Neural-network predictions

When La2O3 (Ia-3) is calculated with ML-DFT-r2SCAN, the αh is 5.1.